Values estimated by a neural network for known or invented materials

LiO4PtRh [P2/m, monoclinic] by ML-DD-r²SCANH → predicted E_g 3.07 eV
AsBe2InN4 [Pmn2_1, orthorhombic] by ML-G0W0 with spin-orbit coupling → predicted E_g 3.92 eV
Ga2MgMnRu4 [P4/mmm, tetragonal] by ML-HSE → predicted E_g 0.00 eV
BaMgTe2 [C2/m] by ML-HSE → predicted E_g 2.33 eV